C<sub>2</sub>H<sub>4</sub>N<sub>8</sub>O<sub>2</sub>Tl<sub>2</sub> (space group P2<sub>1</sub>/c, No. 14)
functional: ML-r2SCAN+rVV10
estimated minimum direct band gap: 3.50 eV

La<sub>3</sub>Nb<sub>2</sub>Ge<sub>6</sub>Os (space group I4/mmm, No. 139)
functional: ML-r2SCAN meta-GGA
imaginary part of the interband dielectric function at 0.5 eV: 51